{"compound": "Sb4NP2S", "space_group": "P2/m", "method": "ML-r2SCAN", "C12 [GPa]": 36}
{"compound": "Cr11Fe", "space_group": "Pnma", "method": "ML-r2SCAN", "C12 [GPa]": 35}
{"compound": "VPd2Pt5", "space_group": "Pbam", "method": "ML-r2SCAN", "C12 [GPa]": 202}
{"compound": "Na3Al3Sb4", "space_group": "I-43d", "method": "ML-r2SCAN", "C12 [GPa]": 22}
{"compound": "WCo4Al5", "space_group": "P4/mmm", "method": "ML-r2SCAN", "C12 [GPa]": 101}
{"compound": "Pt8InTe2", "space_group": "C2/m", "method": "ML-r2SCAN", "C12 [GPa]": 139}
{"compound": "GdTi3Cu2HgAu3", "space_group": "P-4m2", "method": "ML-r2SCAN", "C12 [GPa]": 98}
{"compound": "NaCdAsO6", "space_group": "P312", "method": "ML-r2SCAN", "C12 [GPa]": 112}
{"compound": "TbZrAg", "space_group": "P-62m", "method": "ML-r2SCAN", "C12 [GPa]": 60}
{"compound": "Ba2Sr4Pd3O12", "space_group": "Cmcm", "method": "ML-r2SCAN", "C12 [GPa]": 67}
{"compound": "Ir3Pb2Se2", "space_group": "R-3m", "method": "ML-r2SCAN", "C12 [GPa]": 80}
{"compound": "MgCo2SbO6", "space_group": "R3", "method": "ML-r2SCAN+U", "C12 [GPa]": 140}
{"compound": "La2RhSb4", "space_group": "P-4m2", "method": "ML-r2SCAN+rVV10", "C12 [GPa]": 60}
{"compound": "Th4ZrInCu2Os3", "space_group": "P6_3/mmc", "method": "ML-r2SCAN", "C12 [GPa]": 100}
{"compound": "Nb4WMn5", "space_group": "P4/mmm", "method": "ML-r2SCAN", "C12 [GPa]": 134}
{"compound": "Rb2CrOF5", "space_group": "Cmcm", "method": "ML-r2SCAN+U", "C12 [GPa]": 18}
{"compound": "Mg2HfSn", "space_group": "P2_1/m", "method": "ML-r2SCAN", "C12 [GPa]": 44}
{"compound": "Sr3B14F6", "space_group": "Cmcm", "method": "ML-r2SCAN", "C12 [GPa]": 41}
{"compound": "ScNiIn", "space_group": "P-62m", "method": "ML-r2SCAN", "C12 [GPa]": 83}
{"compound": "LaRhGe2", "space_group": "Immm", "method": "ML-r2SCAN", "C12 [GPa]": 65}
{"compound": "TmGaBi2Te2S4", "space_group": "P-1", "method": "ML-r2SCAN+rVV10", "C12 [GPa]": 20}
{"compound": "TiTaAuN", "space_group": "R-3m", "method": "ML-r2SCAN", "C12 [GPa]": 154}
{"compound": "BaGaMg2Rh", "space_group": "R-3m", "method": "ML-r2SCAN", "C12 [GPa]": 27}
{"compound": "V5Ga", "space_group": "Cmmm", "method": "ML-r2SCAN", "C12 [GPa]": 99}
{"compound": "BaCaLi2Pt", "space_group": "P4/mmm", "method": "ML-r2SCAN", "C12 [GPa]": 18}
{"compound": "Sc3Pt4Ge4", "space_group": "Immm", "method": "ML-r2SCAN", "C12 [GPa]": 109}
{"compound": "Sc11TaP3Se4N5", "space_group": "R-3m", "method": "ML-r2SCAN", "C12 [GPa]": 68}
{"compound": "aluminum fluoride", "space_group": "Pm-3m", "method": "ML-r2SCAN", "C12 [GPa]": 51}
{"compound": "Be3ZnSe4", "space_group": "P-43m", "method": "ML-r2SCAN+rVV10 and r2SCAN", "C12 [GPa]": 56}
{"compound": "LiTi2Se3", "space_group": "R-3c", "method": "ML-r2SCAN+rVV10", "C12 [GPa]": 37}
{"compound": "Co8Ni15Pd4", "space_group": "R-3m", "method": "ML-r2SCAN", "C12 [GPa]": 146}
{"compound": "potassium hexafluorotitanate", "space_group": "Fm-3m", "method": "ML-r2SCAN+rVV10", "C12 [GPa]": 17}